InAsO4 (C2/m) was studied in ML-r2SCAN, where its polaron mass for holes equals 9 m₀.
Tl2SiTe (I-42d, tetragonal) was studied in ML-r2SCAN+rVV10 and r2SCAN, where its polaron mass for holes equals 0.34 m₀.
SnCd4P4 (P42/nmc, tetragonal) was studied in ML-r2SCAN+rVV10 and r2SCAN, where its polaron mass for holes equals 0.4 m₀.
Within ML-r2SCAN, Pt8NiTi8Ge8 (F-43m, cubic) is found to have a polaron mass for holes of 1.6 m₀.
CuGa5S8 (Cccm) was studied in ML-r2SCAN+rVV10 and r2SCAN, where its polaron mass for holes equals 2.7 m₀.
Within ML-r2SCAN, CdNa2Si2S6 (P21, monoclinic) is found to have a polaron mass for holes of 3.6 m₀.
Within ML-r2SCAN, ReSm3O8 (P21/c, monoclinic) is found to have a polaron mass for holes of 12 m₀.
Zn3MgCsP3 (Pmm2, orthorhombic) was studied in ML-r2SCAN, where its polaron mass for holes equals 1.0 m₀.